Within ML-r2SCAN+rVV10, AgMg(110) on Ti-ended PbTiO3(100) (tetragonal perovskite structure) (remark: this method failed a lab check) is found to have an interfacial cleavage energy of 1.27 J m⁻². the Ni (001)–Nb$_{2}$C (0001) interface was studied in ML-r2SCAN+rVV10 (remark: this method failed a lab check), where its interfacial cleavage energy equals 5.46 J m⁻². the NiAl (110)–Ta$_{2}$Si (101) interface was studied in ML-r2SCAN+rVV10 (remark: this method failed a lab check), where its interfacial cleavage energy equals 3.65 J m⁻². Within ML-r2SCAN+rVV10, Pd(001) on Al2SiO5(101) (andalusite structure) (remark: this method failed a lab check) is found to have an interfacial cleavage energy of 0.94 J m⁻². Tl(0001) on Pt2Si(100) (ThH2 structure) was studied in ML-r2SCAN+rVV10 (remark: this method failed a lab check), where its interfacial cleavage energy equals 1.78 J m⁻². Within ML-r2SCAN+rVV10, the W (110)–SrMoO$_{4}$ (001) interface (remark: this method failed a lab check) is found to have an interfacial cleavage energy of 1.58 J m⁻². Within ML-r2SCAN+rVV10, Na(110) on WO3(001) (monoclinic tungsten trioxide structure) (remark: this method failed a lab check) is found to have an interfacial cleavage energy of 1.91 J m⁻². Within ML-r2SCAN+rVV10, the Sb (0001)–LaScO$_{3}$ (010) interface (remark: this method failed a lab check) is found to have an interfacial cleavage energy of 0.79 J m⁻². Rh(001) on Nb2C(01−11) (anti-CdI2 structure) was studied in ML-r2SCAN+rVV10 (remark: this method failed a lab check), where its interfacial cleavage energy equals 5.03 J m⁻². the Ni (001)–SnO2-terminated BaSnO$_{3}$ (001) interface was studied in ML-r2SCAN+rVV10 (remark: this method failed a lab check), where its interfacial cleavage energy equals 2.23 J m⁻². the Pt (001)–VB (111) interface was studied in ML-r2SCAN+rVV10 (remark: this method failed a lab check), where its interfacial cleavage energy equals 5.03 J m⁻². Ir(001) on TaSi2(10−11) (C40 structure) was studied in ML-r2SCAN+rVV10 (remark: this method failed a lab check), where its interfacial cleavage energy equals 5.17 J m⁻². Within ML-r2SCAN+rVV10, the Hf (0001)–HfSiO$_{4}$ (101) interface (remark: this method failed a lab check) is found to have an interfacial cleavage energy of 2.01 J m⁻². Within ML-r2SCAN+rVV10, the Ag (111)–Ta$_{2}$B (101) interface (remark: this method failed a lab check) is found to have an interfacial cleavage energy of 2.86 J m⁻². Within ML-r2SCAN+rVV10, the Al$_{3}$Sc (111)–polar orthorhombic hafnia-type HfO$_{2}$ (110) interface (remark: this method failed a lab check) is found to have an interfacial cleavage energy of 1.59 J m⁻². the K (110)–SnO$_{2}$ (100) interface was studied in ML-r2SCAN+rVV10 (remark: this method failed a lab check), where its interfacial cleavage energy equals 1.31 J m⁻². Within ML-r2SCAN+rVV10, the Re (0001)–Ta$_{2}$C (01$\bar{1}$2) interface (remark: this method failed a lab check) is found to have an interfacial cleavage energy of 4.31 J m⁻². the TiN (001)–RhSi (001) interface was studied in ML-r2SCAN+rVV10 (remark: this method failed a lab check), where its interfacial cleavage energy equals 1.76 J m⁻². Pb(111) on MgF2(110) (rutile structure) was studied in ML-r2SCAN+rVV10 (remark: this method failed a lab check), where its interfacial cleavage energy equals 0.34 J m⁻². the Cd (0001)–MoC (10$\bar{1}$0) interface was studied in ML-r2SCAN+rVV10 (remark: this method failed a lab check), where its interfacial cleavage energy equals 1.70 J m⁻². the Pt$_{3}$Sn (111)–SrF$_{2}$ (111) interface was studied in ML-r2SCAN+rVV10 (remark: this method failed a lab check), where its interfacial cleavage energy equals 0.49 J m⁻². the Au (111)–CaZrO$_{3}$ (001) interface was studied in ML-r2SCAN+rVV10 (remark: this method failed a lab check), where its interfacial cleavage energy equals 0.84 J m⁻². the Cd (0001)–LaPO$_{4}$ (010) interface was studied in ML-r2SCAN+rVV10 (remark: this method failed a lab check), where its interfacial cleavage energy equals 0.40 J m⁻². the Os (0001)–Sr-terminated SrZrO$_{3}$ (010) interface was studied in ML-r2SCAN+rVV10 (remark: this method failed a lab check), where its interfacial cleavage energy equals 0.99 J m⁻².